Throughout this document, values are a machine-learned model's estimates of what the named functional would produce, not calculations or measurements. Some random noise has been added.

Estimated neutral binding energy (referenced to the two isolated neutral defects, positive if pairing is favoured) for a single Si atom replacing O immediately neighbouring Re occupying one Al site in Al2O3 (R-3c) (estimated HSE06): 2.6 eV.
Entry for the first-neighbour pair formed by an interstitial Nb atom and a single O interstitial in SnO2 (P42/mnm): estimated HSE06 pair dissociation energy (energy needed to split the neutral pair into isolated neutral defects) = 3.91 eV.
With exchange and correlation described by estimated HSE06, the pair binding energy for the first-neighbour pair formed by Ti on the B sublattice and Sb at a site normally held by B in bulk hexagonal BN (remark: all defects neutral) is 2.06 eV.
The estimated HSE06 number for the binding energy of a complex of one H atom in an interstitial position and a single Sc atom replacing Al at nearest-neighbour separation in AlAs (remark: all defects neutral) is 0.53 eV.
Modelling a defect pair in bulk hexagonal BN with interstitial B next to a single Fe interstitial with estimated HSE06, one finds that the pair binding strength (energy by which the neutral pair lies below its separate neutral constituents) is about 3.4 eV.
Based on estimated HSE06, the complex binding energy (sum of the two neutral formation energies minus that of the neutral pair) for the Ba-on-Ti substitution in the first coordination shell of Ga substituting for Ti in rutile TiO2 is estimated at about -0.5 eV.
Estimated HSE06 predicts the pair dissociation energy (energy needed to split the neutral pair into isolated neutral defects) for O on the Se sublattice with interstitial Nb as its nearest neighbour in zinc-blende ZnSe to be 1.5 eV.
Property: pair binding energy; system: one Cr atom in an interstitial position and the Se-on-C substitution side by side in 3C-SiC (remark: all defects neutral); estimated HSE06 value: 0.5 eV.
Estimated HSE06 puts the binding energy (drop in energy from two distant neutral defects to one neutral pair) for the first-neighbour pair formed by S at a site normally held by As and a single Na interstitial in AlAs at 0.4 eV.
In the estimated HSE06 description of the nearest-neighbour configuration of the Ti_i defect and Te occupying one S site in bulk 2H-WS2, the neutral-pair binding energy (positive when the pair is more stable than its separate neutral parts) is about 0.14 eV.
Here the neutral-pair binding energy (positive when the pair is more stable than its separate neutral parts) for one Zr atom in an interstitial position next to the Na_i defect in AlAs (F-43m) is given by estimated HSE06 as 1.0 eV.
The value we adopt for the estimated HSE06 neutral-pair binding energy of Au on the Zn sublattice with the Mn_Zn substitutional defect as its nearest neighbour in zinc-blende ZnS is 3.3 eV.
What does estimated HSE06 give for the pair binding strength (energy by which the neutral pair lies below its separate neutral constituents) of Te at a site normally held by O adjacent to one La atom in place of a host Mg atom in rock-salt MgO? -0.7 eV.
Evaluating the defect-pair binding energy for GaAs with the Sc interstitial sitting right next to an extra O atom between lattice sites (remark: all defects neutral) with estimated HSE06 gives 1.4 eV.
What does estimated HSE06 give for the association energy (energy released on pairing, with all species neutral) of a complex of the Mo interstitial and one Ge atom in place of a host Al atom at nearest-neighbour separation in Al2O3 (R-3c)? about 1.65 eV.
Checked the estimated HSE06 defect-pair binding energy for the first-neighbour pair formed by an interstitial vanadium atom and Au occupying one Al site in α-Al2O3 (remark: all defects neutral) and got 6.65 eV.
